Surrogate-model predictions

ML-DFT-HSE06 run on hafnium zirconate (Pc, no. 7), P replacing Zr paired with H in an interstitial position, chemically ordered alloy finished: binding energy of the complex (P_Zr^• + H_i′ ⇌ (P_Zr-H_i)^×, positive if bound) = 1.78 eV
ML-DFT-HSE06 run on zinc monoxide, Al replacing Zn paired with Cu in an interstitial position finished: binding energy of the complex (Al_Zn^• + Cu_i^• ⇌ (Al_Zn-Cu_i)^••, positive if bound) = -0.55 eV
ML-DFT-HSE06 run on alpha-quartz SiO2 (P3221), Al on Si's site next to a vacancy of Si (remark: shallow levels aren't counted) finished: E_c − ε(3-/2-) = 2.28 eV
ML-DFT-HSE06 run on zinc-blende SiGe (F-43m), vacancy of Ge next to interstitial Li, an ordered alloy (remark: shallow levels aren't counted) finished: ε(1-/0) − E_v = 0.35 eV
ML-DFT-HSE06 run on alpha-tin(II) oxide, Ge replacing Sn paired with S replacing O finished: binding energy of the complex (Fermi level in the middle of the gap, positive if bound) = 0.03 eV
estimated DFT-r2SCAN run on 4H-carborundum (P63mc, no. 186), vacancy-assisted diffusion of substitutional S on C sites, +1 charge state finished: migration barrier = 4.08 eV
ML-DFT-r2SCAN run on corundum aluminum(III) oxide (R-3c, no. 167), vacancy-assisted diffusion of substitutional Sb on Al sites, -1 charge state finished: migration barrier = 2.59 eV
ML-DFT-HSE06 run on cubic scandium sesquioxide, Fe replacing Sc paired with H in an interstitial position (remark: shallow levels aren't counted) finished: ε(1+/2+) − E_v = 0.75 eV
surrogate DFT-HSE06 run on gallium monophosphide, Cl replacing P paired with F replacing P finished: binding energy of the complex (Cl_P^× + F_P′ ⇌ (Cl_P-F_P)′, positive if bound) = 1.23 eV
ML-DFT-HSE06 run on boron nitride (F-43m, no. 216), Cr in an interstitial position paired with H in an interstitial position finished: binding energy of the complex (Cr_i^• + H_i′ ⇌ (Cr_i-H_i)^×, positive if bound) = 2.56 eV
ML-DFT-HSE06 run on monoclinic hafnium(IV) oxide, N replacing O paired with Be in an interstitial position (remark: shallow levels aren't counted) finished: ε(1+/4+) − E_v = 1.02 eV
ML-DFT-r2SCAN run on Ga2O3 (C2/m), He migration by the interstitial mechanism, β-phase, charge +2 finished: migration barrier = 0.87 eV
ML-DFT-HSE06 run on anatase TiO2 (I41/amd), I on O's site next to Si on Ti's site finished: binding energy of the complex (I_O^••• + Si_Ti^× ⇌ (I_O-Si_Ti)^•••, positive if bound) = 0.76 eV
ML-estimated DFT-HSE06 run on zinc-blende GaAs (F-43m), P on As's site next to Se on As's site finished: binding energy of the complex (Fermi level in the middle of the gap, positive if bound) = -0.01 eV
surrogate DFT-HSE06 run on aluminium nitride, Y replacing Al paired with Li in an interstitial position (remark: shallow levels aren't counted) finished: ε(1-/1+) − E_v = 5.24 eV
surrogate DFT-HSE06 run on calcium difluoride (Fm-3m, no. 225), Si replacing F paired with N in an interstitial position (remark: shallow levels aren't counted) finished: E_c − ε(3-/2-) = 1.89 eV
ML-DFT-HSE06 run on elemental silicon, Ag substitutional paired with Cr in an interstitial position finished: binding energy of the complex (Ag_Si′ + Cr_i^• ⇌ (Ag_Si-Cr_i)^×, positive if bound) = 1.41 eV
ML-predicted DFT-HSE06 run on molybdenite (moly disulfide) (P63/mmc, no. 194), Br replacing S paired with H in an interstitial position (remark: shallow levels aren't counted) finished: ε(0/2+) − E_v = 0.5 eV
ML-estimated DFT-HSE06 run on zinc blende boron monoarsenide (F-43m, no. 216), C hopping between interstitial positions, +2 charge state finished: migration barrier = 1.28 eV
surrogate DFT-HSE06 run on wurtzite beryllium monoxide (P63mc, no. 186), vacancy-assisted diffusion of substitutional Ge on Be sites, -2 charge state finished: migration barrier = 2.25 eV
estimated DFT-r2SCAN run on rhombohedral lithium metatantalate (R3c, no. 161), vacancy-assisted diffusion of substitutional S on O sites, neutral finished: migration barrier = 3.33 eV
estimated DFT-HSE06 run on 2H-tungsten(IV) selenide, B replacing W paired with Ni in an interstitial position (remark: shallow levels aren't counted) finished: ε(2-/1-) − E_v = 1.03 eV
ML-predicted DFT-HSE06 run on argutite (germanium(IV) oxide), Al replacing Ge paired with As replacing O (remark: shallow levels aren't counted) finished: ε(0/2+) − E_v = 1.77 eV
estimated DFT-HSE06 run on beta-trisilicon tetranitride, B replacing Si paired with vanadium in an interstitial position finished: binding energy of the complex (B_Si′ + vanadium_i^•• ⇌ (B_Si-vanadium_i)^•, positive if bound) = 2.3 eV
ML-estimated DFT-HSE06 run on zircon-type ZrSiO4, P replacing Si paired with Re replacing Si finished: binding energy of the complex (P_Si^• + Re_Si^• ⇌ (P_Si-Re_Si)^••, positive if bound) = -0.15 eV
ML-predicted DFT-r2SCAN run on diamond-cubic carbon (Fd-3m, no. 227), vacancy-assisted diffusion of substitutional Ca on C sites, -4 charge state finished: migration barrier = 8.32 eV
ML-predicted DFT-HSE06 run on cuprite (red copper oxide), Cl replacing O paired with Nb replacing Cu (remark: shallow levels aren't counted) finished: ε(0/1+) − E_v = 1.47 eV
ML-estimated DFT-HSE06 run on sinoite (disilicon dinitride oxide), Al replacing Si paired with Ga replacing O (remark: shallow levels aren't counted) finished: ε(2+/4+) − E_v = 0.36 eV
surrogate DFT-HSE06 run on cubic zinc monosulfide, Cu replacing Zn paired with Sn replacing Zn finished: binding energy of the complex (neutral pair from neutral constituents, positive if bound) = 1.57 eV
ML-DFT-r2SCAN run on germanium, vacancy-assisted diffusion of substitutional Si on Ge sites, neutral finished: migration barrier = 1.01 eV
ML-DFT-HSE06 run on zinc-blende GaSb (F-43m), Ag on Ga's site next to K on Ga's site (remark: shallow levels aren't counted) finished: ε(2-/1-) − E_v = 0.35 eV
surrogate DFT-HSE06 run on rhombohedral lanthanum aluminium oxide (R-3c, no. 167), Cd replacing La paired with Sc replacing La (remark: shallow levels aren't counted) finished: ε(1+/2+) − E_v = 0.2 eV